crystal	symmetry	method	electronic permittivity by r2SCAN
Al1 Cd2 O5 Tl1	Pbam	ML-r2SCAN	4.88